Surrogate-model predictions

{"formula": "bulk 2H-WSe2", "case": "nearest-neighbour configuration of the C_W substitutional defect and the O interstitial", "xc": "estimated HSE06", "binding energy at E_F = mid-gap [eV]": 0.66}
{"formula": "2H-WS2", "sg": "P63/mmc", "case": "C on W's site next to interstitial H", "xc": "ML-HSE06", "binding energy of the -1 complex [eV]": 2.91}
{"formula": "monoclinic ZrO2", "sg": "P21/c", "case": "cadmium substituting for zirconium next to magnesium on the zirconium site", "xc": "ML-HSE06", "energy lowering upon pairing, Cd_Zr(-1) + Mg_Zr(0) → Cd_Zr–Mg_Zr(-1) [eV]": 1.01}
{"formula": "diamond cubic Si", "case": "interstitial C next to interstitial Mn", "xc": "ML-predicted HSE06", "binding energy of the +1 complex [eV]": 2.13}
{"formula": "diamond-cubic Ge", "case": "nearest-neighbor pair of a K atom at an interstitial site and a C atom occupying a Ge site", "xc": "ML-predicted HSE06", "neutral binding energy [eV]": -0.05}
{"formula": "cubic Y2O3", "sg": "Ia-3", "case": "nearest-neighbour configuration of one Ag atom in place of a host Y atom and K at a site normally held by Y", "xc": "estimated HSE06", "energy released by the reaction Ag_Y(0) + K_Y(0) → Ag_Y–K_Y(0) [eV]": 1.23}
{"formula": "wurtzite AlN", "case": "substitutional Mg on the Al sublattice beside C substituting for Al", "xc": "ML-predicted HSE06", "energy lowering upon pairing, C_Al(-3) + Mg_Al(-1) → C_Al–Mg_Al(-4) [eV]": -0.96}
{"formula": "3C-SiC", "case": "cobalt interstitial paired with a Li_i interstitial", "xc": "ML-predicted HSE06", "binding energy with pair and constituents neutral [eV]": -0.27}
{"formula": "2H-MoS2", "sg": "P63/mmc", "case": "Zr in place of one Mo atom paired with a N atom at an interstitial site", "xc": "ML-HSE06", "complex binding energy for total charge -1 [eV]": 1.27}
{"formula": "zinc-blende ZnS", "sg": "F-43m", "case": "Ge on Zn's site next to interstitial Cl", "xc": "ML-predicted HSE06", "binding energy for E_F pinned at the conduction band's bottom [eV]": 0.43}
{"formula": "theta-Al2O3", "case": "Ti occupying one Al site with one Te atom in place of a host O atom as its nearest neighbour", "xc": "estimated HSE06", "binding energy in the neutral charge state [eV]": 0.44}
{"formula": "rutile TiO2", "sg": "P42/mnm", "case": "Ga occupying one Ti site in the first coordination shell of substitutional Ag on the Ti site", "xc": "surrogate HSE06", "binding energy (positive if they attract) (Ag_Ti(0) + Ga_Ti(-1) → Ag_Ti–Ga_Ti(-1)) [eV]": 0.29}